Machine-learning estimates, not calculations

TiO2, Ga interstitial carrying total charge +1, rutile
functional: surrogate r2SCAN
migration barrier: 0.81 eV

In2O3, Ge interstitial carrying total charge +2, bixbyite
functional: ML-HSE06
activation energy for migration: 1.23 eV